Machine-learning estimates for real and hypothetical materials (not calculations):

With ML-r2SCAN with hybrid band edges, we obtain for a monolayer MoSe2 channel with an a-B2Ca2O5 dielectric (remark: a learned potential made the glass; this method failed a lab check) a conduction-band edge of the insulator above that of the semiconductor of 3.16 eV.
With ML-r2SCAN+rVV10, we obtain for Tl(0001) on a SrF2(111) substrate (remark: this method failed a lab check) a work of separation of 0.31 J m⁻².
Calculations on the InAs/In0.3125Ga0.6875As0.0625Sb0.9375 interface, coherently strained to (001)-oriented AlSb with ML-HSE06 + spin-orbit coupling (remark: this method failed a lab check) yield a valence-band edge of the first layer above that of the second layer of -0.55 eV.
With ML-r2SCAN meta-GGA, we obtain for Hf3Fe2Ga4 (021) (space group C2/m, #12) a workfunction of 4.11 eV.
Calculations on Cl on O's site in LiLa2IrO6 (space group P21/c) (in the growth that favours it most) with ML-r2SCAN with HSE06 band edges (remark: further charges may be stable) yield a defect formation energy at mid-gap of 1.98 eV.
Calculations on Na3Ni2PtO6 (space group C2/m) with ML-r2SCAN meta-GGA yield a predicted band gap of 0.00 eV.
Calculations on amorphous Ti54Pd46 with ML-r2SCAN meta-GGA (remark: a learned potential made the glass) yield a formation energy E_f of -0.37 eV atom⁻¹.
With ML-r2SCAN meta-GGA, we obtain for Ba3Cu2In9 (space group Immm, #71) a formation enthalpy of -0.40 eV atom⁻¹.
With ML-r2SCAN+rVV10, we obtain for P4N4I8 (space group P4_2/n, #86) an electron effective mass of 1.35 m_0.
Calculations on F on Se's site in Cu2HfTe2Se (space group C2/m) with ML-r2SCAN with HSE06 band edges (remark: further charges may be stable) yield an acceptor ionization energy (0/-1) of 0.90 eV.
With ML-r2SCAN meta-GGA, we obtain for NaPm2TaO6 (10-4) (space group P2_1/c, #14) (from the bulk band edges) (remark: 4f levels left out) a VBM depth below vacuum of 6.39 eV.
Calculations on CaMn2Co5 (space group Cmcm, #63) with ML-r2SCAN meta-GGA yield a modulus of rigidity of 51 GPa.
Calculations on Ru2IrO6 (space group Pnnm, #58) with ML-r2SCAN meta-GGA yield a predicted band gap of 0.00 eV.
With ML-HSE06 + spin-orbit coupling, we obtain for the In0.1875Al0.0625Ga0.75As/Al0.9375Ga0.0625As0.25Sb0.75 interface, coherently strained to (001)-oriented GaAs (remark: this method failed a lab check) a conduction-band edge of the second layer above that of the first layer of 0.15 eV.
Calculations on amorphous Te53Ti26La21 oxide with ML-r2SCAN+rVV10 (remark: a learned potential made the glass) yield a Young's modulus E of 57 GPa.
With ML-r2SCAN meta-GGA, we obtain for Hf2Zr2In5 (space group I-43d, #220) a formation enthalpy of -0.24 eV atom⁻¹.
Calculations on Mn2CeO6 (space group P4_2/mnm, #136) with ML-r2SCAN+U (remark: without LO-TO splitting) yield a highest phonon wavenumber at q = 0 (without LO–TO splitting) of 738 cm^-1.
Calculations on Sc2CrNiSi2C (space group Cm, #8) with ML-HSE06 hybrid DFT yield a predicted band gap of 0.00 eV.
Calculations on Ta(110) on a CdF2(110) substrate with ML-r2SCAN+rVV10 with HSE06 band edges yield a φBn of -0.02 eV.
With ML-HSE06 hybrid DFT, we obtain for BaTi(PS4)2 (space group C2/c) an ion-clamped dielectric constant of 5.47.
Calculations on AgPdMoS4 (space group Imma, #74) with ML-r2SCAN meta-GGA yield a formation enthalpy of -0.46 eV atom⁻¹.
Calculations on crystalline Cr3Nb in contact with a-ZrO2 with ML-r2SCAN meta-GGA (remark: a learned potential made the glass) yield a work of adhesion Wad for rigid separation of 3.52 J m⁻².
With ML-r2SCAN meta-GGA, we obtain for YPt (space group I-4) a Drude plasma energy ħΩ_p of 2.79 eV.
With ML-r2SCAN meta-GGA, we obtain for the (0001) surface of NaDy2Al7C7 (space group P-6m2) (remark: 4f levels left out) a VBM depth below vacuum of 1.44 eV.
Calculations on Ce2ZrO6 (space group P-3m1, #164) with ML-r2SCAN+rVV10 yield an electron effective mass of 13.4 m_0.
Calculations on Sn2CrO5 (space group C2/m) with ML-r2SCAN+rVV10 yield a modulus of rigidity of 47.1 GPa.
Calculations on ordered ZnTe0.5S0.5 (space group R3m, #160) with ML-r2SCAN meta-GGA yield a formation enthalpy of -0.69 eV atom⁻¹.
With ML-r2SCAN with HSE06 band edges, we obtain for As_O in Ba(OH)Br (space group Pnma, #62) (remark: further charges may be stable) an acceptor ionization energy (0/-1) of 3.49 eV.
Calculations on rhombohedral NaHoS2(10-14)/hexagonal WS2(0001) with ML-r2SCAN+rVV10 with HSE06 band edges (remark: 4f levels left out) yield a valence-band edge of the film above that of the substrate of -0.31 eV.
Calculations on SrCe2S4 (space group Pnma) with ML-r2SCAN+rVV10 yield a modulus of rigidity of 30.0 GPa.
With ML-HSE06 + spin-orbit coupling, we obtain for Zn0.375Cd0.625Se/AlSb on InP(001) (remark: this method failed a lab check) a valence-band edge of the first layer above that of the second layer of -1.39 eV.
Calculations on Sr4RuO6 (space group R-3c, #167) with ML-r2SCAN meta-GGA yield an average linear thermal expansivity at T = 300 K of 11.7 ppm/K.